Estimates, from a fitted model

Columns: ML-estimated volume modulus [GPa]; ML-estimated average volume per atom [Å³]
Al0.8Co4.74Ir1.58W0.88: 257, 12.20
Zr2Fe4C5: 224, 10.27
TeNi5As3: 128, 14.50
CuF8Mg2Na2: 63, 11.71
YInAs2: 67, 24.9
YAu2Si2: 123, 18.05
Hf4.95Zr0.05Ge3: 136, 19.01
Mo6Cl2O11: 104, 13.34